Surrogate-model predictions

* Pd2Si (0001) (P-62m) on a TaB2 (0001) (P6/mmm) substrate: estimated r2SCAN+rVV10 work of separation 4.47 J/m²
* Nb (111) (Im-3m) on a CaAl4O7 (100) (C2/c) substrate: estimated r2SCAN+rVV10 (remark: this method failed a lab check: work of separation) work of separation 1.44 J/m²
* R-3 Mo3Te4(01-12) on Fm-3m Rb2PbCl6(110): estimated r2SCAN+rVV10 (remark: this method failed a lab check: work of separation) work of separation 0.67 J/m²
* Cu (111)/LiCl (110): estimated r2SCAN+rVV10 (remark: this method failed a lab check: a work of adhesion's change between two substrates) work of separation 0.53 J/m²
* SrBiO3 (010) (P21/c) on a TiS3 (001) (P21/m) substrate: estimated r2SCAN+rVV10 work of separation 0.9 J/m²
* Mo3Ga (100) (Pm-3n) on a NbP (001) (I41md) substrate: estimated r2SCAN+rVV10 work of separation 5.2 J/m²
* Cmc21 Ge2ON2(110) on I4/mmm Bi2O2Se(112): estimated r2SCAN+rVV10 work of separation 1.1 J/m²
* Ti6Ge5 (011) (Ibam) on a Fe2O3 (10-11) (R-3c) substrate: estimated r2SCAN+rVV10 (remark: this method failed a lab check: work of separation) work of separation 3.07 J/m²
* TiAl (001) (P4/mmm) on a Ta2Si (211) (I4/mcm) substrate: estimated r2SCAN+rVV10 work of separation 4.71 J/m²
* MoGe2 (001) (Pnma) on a SnO2 (110) (P42/mnm) substrate: estimated r2SCAN+rVV10 (remark: this method failed a lab check: work of separation) work of separation 1.98 J/m²
* Y6WO12 (10-11) (R-3) on a BeO (11-20) (P63mc) substrate: estimated r2SCAN+rVV10 work of separation 1.37 J/m²
* CsICl2 (01-12) (R-3m) on a BaTiO3 (110) (P4mm) substrate: estimated r2SCAN+rVV10 work of separation 0.5 J/m²